{"formula": "amorphous In0.41Al0.4Zn0.19O1.405", "xc": "ML-r²SCAN+rVV10", "remark": "a learned potential made the glass", "elastic modulus (E) [GPa]": 115}
{"formula": "Ga4GeS7", "sg": "Cm", "xc": "ML-r²SCAN+rVV10", "mh [m_e]": 1.89}
{"formula": "YBiF6", "sg": "Fm-3m", "xc": "ML-DFT-r2SCAN", "me* [m_e]": 1.09}
{"formula": "Mg0.1875Cd0.125Zn0.6875O/GaN heterojunction, (0001) orientation, at the in-plane lattice constant of GaN", "xc": "ML-HSE06 + spin-orbit coupling", "remark": "this method failed a lab check", "conduction band offset ΔEc (positive if lower in Mg0.1875Cd0.125Zn0.6875O) [eV]": 0.43}
{"formula": "TiPdSi", "sg": "Pnma", "xc": "ML-DFT-r2SCAN", "unscreened plasma frequency [eV]": 1.02}
{"formula": "BaCaHgP2", "sg": "Cmc21", "case": "temperature: 300", "xc": "ML-r²SCAN+rVV10", "average LTC at 300 K excluding isotope scattering, from r2SCAN Boltzmann transport calculations [W/m-K]": 1.52}
{"formula": "(0001) Sr5Nb4O15 surface", "sg": "P-3m1", "case": "from the bulk band edges", "xc": "ML-DFT-HSE06", "ionisation energy [eV]": 6.24}
{"formula": "Rb3LaSb2O6", "sg": "P-3m1", "xc": "ML-r²SCAN+rVV10", "mh [m_e]": 1.53}